Surrogate-model predictions

| formula | symmetry | case | functional | remark | result |
|---|---|---|---|---|---|
| A-La2O3 | - | complex formed by a N substitutional on O and an interstitial Co atom | ML-estimated HSE06 | - | pairing energy for N(O)⁺⁴ + Co(i)⁺² ⇌ (N(O)–Co(i))⁺⁶ (positive = bound) -0.74 eV |
| 3C-SiC | F-43m | interstitial C next to interstitial Cl | ML-HSE06 | shallow levels aren't counted | charge-state transition level (+3/+2) under the CBM 2.01 eV |
| CdTe | F-43m | C migration by the interstitial mechanism, zinc-blende, charge +2 | ML-estimated r2SCAN | - | migration barrier 0.75 eV |
| alpha-Al2O3 | R-3c | complex formed by a Cd substitutional on Al and a Ge substitutional on Al | ML-HSE06 | - | pairing energy for Cd(Al)⁻¹ + Ge(Al)⁻¹ ⇌ (Cd(Al)–Ge(Al))⁻² (positive = bound) -0.26 eV |
| monoclinic O2Zr | P21/c | complex formed by a F substitutional on O and an In substitutional on Zr | surrogate HSE06 | - | pairing energy for neutral defects (positive = bound) 4.96 eV |
| rutile GeO2 | P42/mnm | complex formed by an Ag substitutional on Ge and an O monovacancy | ML-predicted HSE06 | - | pairing energy for Ag(Ge)⁻³ + V(O)⁺² ⇌ (Ag(Ge)–V(O))⁻¹ (positive = bound) 3.49 eV |
| 2H-Se2W | - | complex formed by a Na substitutional on W and an interstitial Cl atom | estimated HSE06 | - | pairing energy for neutral defects (positive = bound) 2.36 eV |
| ordered crystalline GaInO4Zn | P2/m | vanadium diffusing interstitially, q=+3 | ML-estimated r2SCAN | - | migration barrier 1.09 eV |
| wurtzite GaN | - | complex formed by a Fe substitutional on Ga and a Mn substitutional on Ga | ML-estimated HSE06 | - | pairing energy for Fe(Ga)⁰ + Mn(Ga)⁺² ⇌ (Fe(Ga)–Mn(Ga))⁺² (positive = bound) 0.06 eV |
| HfO2 | Pca21 | Lu on Hf's site next to Y on Hf's site | ML-predicted HSE06 | - | pairing energy for Lu(Hf)⁰ + Y(Hf)⁺¹ ⇌ (Lu(Hf)–Y(Hf))⁺¹ (positive = bound) 0.75 eV |
| hexagonal BN | - | complex formed by an In substitutional on B and an interstitial vanadium atom | ML-HSE06 | - | pairing energy for neutral defects (positive = bound) 2.47 eV |
| CaF2 | Fm-3m | complex formed by a Ti substitutional on Ca and a Zn substitutional on Ca | ML-estimated HSE06 | - | pairing energy for neutral defects (positive = bound) 0.44 eV |
| zinc-blende GaAs | F-43m | Mg on Ga's site next to interstitial K | estimated HSE06 | - | pairing energy for neutral defects (positive = bound) 1.77 eV |
| SiO2 | P3221 | Pt migration by the interstitial mechanism, α-quartz, charge +1 | ML-predicted r2SCAN | - | migration barrier 0.61 eV |
| ZnO | P63mc | Pt migration by the interstitial mechanism, wurtzite, charge +2 | ML-predicted r2SCAN | - | migration barrier 1.31 eV |
| molybdenite (MoS2) | P63/mmc | complex formed by a P substitutional on S and an Y substitutional on Mo | estimated HSE06 | - | pairing energy for Fermi level at the conduction band minimum (positive = bound) -0.95 eV |
| beta-Ga2O3 | - | complex formed by a Li substitutional on Ga and a Si substitutional on O | ML-predicted HSE06 | - | pairing energy for Fermi level in the middle of the gap (positive = bound) 5.69 eV |
| cubic Sc2O3 | Ia-3 | La on Sc's site next to interstitial Cl | estimated HSE06 | - | pairing energy for La(Sc)⁺¹ + Cl(i)⁺¹ ⇌ (La(Sc)–Cl(i))⁺² (positive = bound) 0.33 eV |
| ordered Hf0.5Zr0.5O2 | Pc | complex formed by an In substitutional on Hf and a Na substitutional on Hf, atomically ordered alloy | ML-estimated HSE06 | - | pairing energy for neutral defects (positive = bound) 0.82 eV |
| β-N4Si3 | - | complex formed by a Cd substitutional on Si and a Si-on-N antisite | estimated HSE06 | shallow levels aren't counted | charge-state transition level (+3/+2) referenced to the VBM 0.78 eV |
| tetragonal OSn | P4/nmm | Hf diffusing interstitially, q=+4 | surrogate r2SCAN | - | migration barrier 1.31 eV |
| cuprite Cu2O | Pn-3m | As diffusing interstitially, q=+3 | ML-predicted r2SCAN | - | migration barrier 0.9 eV |
| cassiterite (O2Sn) | - | complex formed by a F substitutional on O and a Na substitutional on Sn | surrogate HSE06 | - | pairing energy for F(O)⁺¹ + Na(Sn)⁺¹ ⇌ (F(O)–Na(Sn))⁺² (positive = bound) 0.7 eV |
| rhombohedral perovskite AlLaO3 | - | complex formed by a Sr substitutional on La and an interstitial Na atom | ML-estimated HSE06 | shallow levels aren't counted | charge-state transition level (+2/+1) referenced to the VBM 0.01 eV |